glassy NiFeP (atomic ratio Ni:Fe:P = 54:23:23) | ML-r²SCAN (remark: a learned potential made the glass) | formation energy -0.3 eV/atom
In19.2Hf6.8Ga6.4Sn5.3O62.4 glass | ML-r2SCAN+rVV10 (remark: a learned potential made the glass) | formation energy -2.2 eV/atom
AgGePTe glass (atomic ratio Ag:Ge:P:Te = 21:11:12:56) | ML-r2SCAN+rVV10 (remark: a learned potential made the glass) | formation energy 0.1 eV/atom
glassy FeBC (atomic ratio Fe:B:C = 65:29:6) | ML-r²SCAN (remark: a learned potential made the glass) | formation energy 0.0 eV/atom
glassy CoFeB (atomic ratio Co:Fe:B = 38:36:26) | ML-r²SCAN (remark: a learned potential made the glass) | formation energy 0.0 eV/atom
amorphous Si58Mg42 oxide | ML-r2SCAN+rVV10 (remark: a learned potential made the glass) | formation energy -3.0 eV/atom
Hf26.7Al9.2Si4O30.1N30.1 glass | ML-r2SCAN+rVV10 (remark: a learned potential made the glass) | formation energy -2.5 eV/atom
amorphous Si19Ge13Zr55Se13 | ML-r2SCAN+rVV10 (remark: a learned potential made the glass) | formation energy -0.8 eV/atom
Si28Ti4.4Ba1.4O66.2 glass | ML-r2SCAN+rVV10 (remark: a learned potential made the glass) | formation energy -3.0 eV/atom
Hf22.7Zr11.5Al5.6O27.1N33.1 glass | ML-r2SCAN+rVV10 (remark: a learned potential made the glass) | formation energy -2.5 eV/atom
SiSeS glass (atomic ratio Si:Se:S = 8:4:88) | ML-r2SCAN+rVV10 (remark: a learned potential made the glass) | formation energy -0.1 eV/atom
B19.9Zr19.1O47N14 glass | ML-r2SCAN+rVV10 (remark: a learned potential made the glass) | formation energy -2.6 eV/atom